ML estimates for real and hypothetical materials (not simulated directly):

intermetallic BaCa<sub>2</sub>Bi<sub>2</sub> (P-3m1, trigonal) was studied in ML-HSE06, where its optical birefringence equals 0.052.